formula & space group & functional & result \\
\hline
osmium(0001) coating on tantalum(V) nitride (110) & - & ML-r2SCAN+rVV10 with HSE06 band edges & electron barrier 0.62 eV \\
Ni4Ca2Ge3Si & #115 & ML-r²SCAN & formation energy -0.55 eV per atom \\